Task: estimate the ML-r2SCAN+rVV10, averaged at 300 K result for LuYO3 (space group No. 62).
Answer: average hole effective mass 1.65 m_e